Estimated by a model fitted to DFT

{"compound": "θ-Al2O3", "system": "Zn substituting for Al adjacent to N on the O sublattice", "method": "surrogate HSE06", "remark": "shallow levels aren't counted", "+4/+3 thermodynamic level (from VBM) [eV]": 0.01}
{"compound": "monoclinic HfO2", "system": "I occupying one O site and one Mg atom in place of a host Hf atom side by side", "method": "ML-estimated HSE06", "remark": "shallow levels aren't counted", "transition level for +5/+3 relative to the VBM [eV]": 0.51}